Surrogate-model predictions for known or invented materials:

We ran ML-HSE06 on amorphous S-Ga (21 at.% Ga, balance S) (remark: a learned potential made the glass) and found that its predicted gap without tail states is 2.35 eV.
We ran ML-HSE06 on amorphous Se-Sb-As (35 at.% Sb and 10 at.% As, balance Se) (remark: a learned potential made the glass) and found that its predicted gap without tail states is 1.82 eV.
We ran ML-HSE06 on amorphous germanium tantalum oxide (Ge₀.₅₁Ta₀.₄₉O₂.₂₄₅) (remark: a learned potential made the glass) and found that its predicted gap with tail states is 4.83 eV.
When amorphous As57La43 oxynitride with 8% N is calculated with ML-r2SCAN (remark: a learned potential made the glass), the predicted gap with tail states is 3.33 eV.
When amorphous Si₂₈Mg₈.₁La₄.₅O₃₆.₉N₂₂.₆ is calculated with ML-HSE06 (remark: a learned potential made the glass), the predicted gap with tail states is 4.35 eV.
We ran ML-HSE06 on amorphous Al62Y24Si14 oxide (remark: a learned potential made the glass) and found that its predicted gap with tail states is 5.40 eV.
When amorphous Al₂₇.₁Si₁₂.₅Ti₂.₁O₃₅.₆N₂₂.₈ is calculated with ML-r2SCAN (remark: a learned potential made the glass), the predicted gap with tail states is 2.35 eV.
When amorphous Te-Au-Ge (15 at.% Au and 13 at.% Ge, balance Te) is calculated with ML-HSE06 (remark: a learned potential made the glass), the predicted gap without tail states is 1.30 eV.
We ran ML-HSE06 on amorphous silicon magnesium aluminum scandium oxide (Si₀.₃₈Mg₀.₃₆Al₀.₂Sc₀.₀₆O₁.₅₁) (remark: a learned potential made the glass) and found that its predicted gap with tail states is 5.43 eV.
We ran ML-HSE06 on amorphous S-As-Si (33 at.% As and 29 at.% Si, balance S) (remark: a learned potential made the glass) and found that its predicted gap without tail states is 2.55 eV.
We ran ML-r²SCAN+D3 on amorphous Se-S-In-Te (9 at.% S, 8 at.% In and 8 at.% Te, balance Se) (remark: a learned potential made the glass) and found that its predicted gap without tail states is 1.27 eV.
When amorphous Ga21Si7Se43S29 is calculated with ML-r²SCAN+D3 (remark: a learned potential made the glass), the predicted gap without tail states is 1.65 eV.
When amorphous lanthanum aluminum silicon oxide (La₀.₅₅Al₀.₃₃Si₀.₁₂O₁.₅₆) is calculated with ML-HSE06 (remark: a learned potential made the glass), the predicted gap with tail states is 5.25 eV.
We ran ML-r2SCAN on amorphous Al41Si36Ta23 oxynitride with 16% N (remark: a learned potential made the glass) and found that its predicted gap with tail states is 3.00 eV.
We ran ML-HSE06 on amorphous Si86Ta14 oxynitride with 26% N (remark: a learned potential made the glass) and found that its predicted gap with tail states is 3.50 eV.
We ran ML-HSE06 on amorphous S-Sb-Ge (7 at.% Sb and 4 at.% Ge, balance S) (remark: a learned potential made the glass) and found that its predicted gap without tail states is 2.81 eV.
We ran ML-r²SCAN+D3 on amorphous As-Te-Sb (33 at.% Te and 14 at.% Sb, balance As) (remark: a learned potential made the glass) and found that its predicted gap without tail states is 1.04 eV.
When amorphous silicon yttrium scandium oxide (Si₀.₅₈Y₀.₂₉Sc₀.₁₃O₁.₇₉) is calculated with ML-r2SCAN (remark: a learned potential made the glass), the predicted gap with tail states is 4.59 eV.
When amorphous Si-S-Ga (38 at.% S and 24 at.% Ga, balance Si) is calculated with ML-HSE06 (remark: a learned potential made the glass), the predicted gap without tail states is 2.24 eV.
When amorphous silicon magnesium aluminum oxide (Si₀.₆₇Mg₀.₁₈Al₀.₁₅O₁.₇₄₅) is calculated with ML-HSE06 (remark: a learned potential made the glass), the predicted gap with tail states is 5.66 eV.
We ran ML-HSE06 on amorphous Ge25Si17Se58 (remark: a learned potential made the glass) and found that its predicted gap without tail states is 2.32 eV.
We ran ML-HSE06 on amorphous scandium tantalum silicon oxide (Sc₀.₅₄Ta₀.₃₃Si₀.₁₃O₁.₈₉₅) (remark: a learned potential made the glass) and found that its predicted gap with tail states is 5.02 eV.
We ran ML-r²SCAN+D3 on amorphous Se-Ga-Ge-Te (29 at.% Ga, 16 at.% Ge and 10 at.% Te, balance Se) (remark: a learned potential made the glass) and found that its predicted gap without tail states is 1.72 eV.
We ran ML-HSE06 on amorphous Si₃₁.₇Sc₃Ta₁.₅Al₁.₅O₃₉.₃N₂₃.₁ (remark: a learned potential made the glass) and found that its predicted gap with tail states is 4.00 eV.